Approximate values from a learned model for known or invented materials

| formula | space group | functional | formation enthalpy [eV atom⁻¹] |
|---|---|---|---|
| SrCu₂Sn₂Hg₃Pd₉ | P-6m2, hexagonal | ML-r2SCAN meta-GGA | -0.35 |
| Ta₂NiIr₂Pd | Pnma, orthorhombic | ML-DFT (PBEsol) | -0.50 |
| Y₁₀Co₂Si₂₅ | Imm2, orthorhombic | ML-r2SCAN meta-GGA | -0.53 |
| PrCo₄B₄ | P4₂/n, tetragonal | ML-r2SCAN meta-GGA | -0.37 |
| Ta₈Nb₈Si₁₁B₁₁ | P-1, triclinic | ML-r2SCAN meta-GGA | -0.68 |
| La₆ScMg₂₂ | R3m, rhombohedral | ML-r2SCAN meta-GGA | -0.07 |
| Hf₂B₃ | Cmce, orthorhombic | ML-r2SCAN meta-GGA | -0.92 |
| La5In3Cu3Ni2Ag3 | Pm | ML-r2SCAN meta-GGA | -0.36 |